Surrogate-model predictions

A pair made of a Sr-for-Sc substitution and a Ta-for-Sc substitution (Sr$_{Sc}$–Ta$_{Sc}$) in cubic scandium sesquioxide was studied in surrogate HSE06, where its binding energy (positive if they attract) (Sr_Sc(-1) + Ta_Sc(+2) → Sr_Sc–Ta_Sc(+1)) equals 0.63 eV. Ga on P's site next to interstitial H in zinc-blende InP (space group F-43m) was studied in ML-predicted HSE06, where its binding energy (positive if they attract) (Ga_P(+1) + H_i(+1) → Ga_P–H_i(+2)) equals 0.38 eV. A pair made of a Be-for-Ga substitution and a Mo-for-Ga substitution (Be$_{Ga}$–Mo$_{Ga}$) in hexagonal gallium mononitride was studied in ML-HSE06, where its binding energy (positive if they attract) (Fermi level at the valence band's top) equals 1 eV. Within surrogate r²SCAN, the Be–vacancy pair moving on the Ti sublattice in anatase titanium(IV) oxide (net charge -6) is found to have a migration barrier of 1.94 eV. Within surrogate HSE06, Ag on Hf's site next to Sr on Hf's site in monoclinic HfO2 (space group P21/c) (remark: shallow levels aren't counted) is found to have a transition level above valence band (0/-1) of 0.79 eV. A pair made of a B-for-Mg substitution and a Be-for-Mg substitution (B$_{Mg}$–Be$_{Mg}$) in rock-salt magnesium monoxide was studied in ML-estimated HSE06 (remark: shallow levels aren't counted), where its transition level above valence band (+2/+1) equals 0.35 eV. Within ML-HSE06, diffusion of interstitial Ge in bulk 2H-tungsten(IV) sulfide (doubly positive) is found to have a migration barrier of 1.42 eV. Within surrogate HSE06, a pair made of a S-for-O substitution and a Zr-for-In substitution (S$_{O}$–Zr$_{In}$) in bixbyite diindium trioxide (space group Ia-3) is found to have a binding energy (positive if they attract) (S_O(+2) + Zr_In(+1) → S_O–Zr_In(+3)) of -0.81 eV. Within ML-predicted HSE06, a pair made of a Sr-for-Ga substitution and interstitial H (Sr$_{Ga}$–H$_{i}$) in beta-gallium sesquioxide is found to have a binding energy (positive if they attract) (between neutral defects) of 4.04 eV. Within surrogate HSE06, a pair made of a Ni-for-Hf substitution and a Ti-for-Si substitution (Ni$_{Hf}$–Ti$_{Si}$) in hafnon (hafnium(IV) silicate) is found to have a binding energy (positive if they attract) (between neutral defects) of 0.5 eV. Sb on B's site next to interstitial Ni in BN (space group F-43m) was studied in surrogate HSE06, where its binding energy (positive if they attract) (Sb_B(0) + Ni_i(-2) → Sb_B–Ni_i(-2)) equals 2.39 eV. Within ML-HSE06, a pair made of a C-for-Se substitution and a Nb-for-Zn substitution (C$_{Se}$–Nb$_{Zn}$) in zinc-blende ZnSe (space group F-43m) is found to have a binding energy (positive if they attract) (C_Se(-2) + Nb_Zn(+1) → C_Se–Nb_Zn(-1)) of 1.3 eV. A pair made of substitutional P and interstitial Cr (P$_{Si}$–Cr$_{i}$) in diamond cubic elemental silicon (space group Fd-3m) was studied in ML-HSE06, where its binding energy (positive if they attract) (P_Si(+1) + Cr_i(0) → P_Si–Cr_i(+1)) equals 0.13 eV. Within ML-predicted r²SCAN, Co migration by the interstitial mechanism in C (space group Fd-3m) (diamond-cubic, charge +2) is found to have a migration barrier of 1.17 eV. Cu on Ga's site next to La on Ga's site in CuAu-I ordered InGaAs2 (space group P-4m2) (an ordered alloy) was studied in ML-HSE06, where its binding energy (positive if they attract) (between neutral defects) equals 0.2 eV. Diffusion of interstitial Ba in zinc-blende ZnS (doubly positive) was studied in estimated r²SCAN, where its migration barrier equals 1.11 eV. Co migration by the interstitial mechanism in La2O3 (space group P-3m1) (hexagonal, charge +2) was studied in ML-estimated r²SCAN, where its migration barrier equals 1.11 eV. A pair made of a Zn-for-Al substitution and interstitial F (Zn$_{Al}$–F$_{i}$) in corundum (aluminum(III) oxide) was studied in ML-predicted HSE06, where its binding energy (positive if they attract) (Zn_Al(+1) + F_i(+1) → Zn_Al–F_i(+2)) equals 0.09 eV. Diffusion of interstitial vanadium in tetragonal tin(II) oxide (net charge +5) was studied in ML-estimated r²SCAN, where its migration barrier equals 1.02 eV. Within estimated r²SCAN, diffusion of interstitial O in zinc-blende gallium monoarsenide (net charge 0) is found to have a migration barrier of 1.92 eV. Within surrogate HSE06, a pair made of a P-for-Zr substitution and interstitial F (P$_{Zr}$–F$_{i}$) in baddeleyite (zirconium(IV) oxide) (remark: shallow levels aren't counted) is found to have a transition level above valence band (-2/-4) of 5.11 eV. Sn on Ti's site next to a vacancy of Sr in tetragonal SrTiO3 (space group I4/mcm) was studied in ML-predicted HSE06, where its binding energy (positive if they attract) (Fermi level at the host's own trapped hole's level) equals -0.01 eV. Within surrogate HSE06, a pair made of a Ta-for-Si substitution and a N self-interstitial (Ta$_{Si}$–N$_{i}$) in disilicon dinitride oxide (space group Cmc2$_{1}$) (remark: shallow levels aren't counted) is found to have a transition level below conduction band (0/-1) of 2.48 eV. A pair made of a C-for-Si substitution and an I-for-Si substitution (C$_{Si}$–I$_{Si}$) in zinc-blende Si$_{0.5}$Ge$_{0.5}$ (atomically ordered alloy) was studied in ML-HSE06 (remark: shallow levels aren't counted), where its transition level above valence band (0/-1) equals 1.02 eV.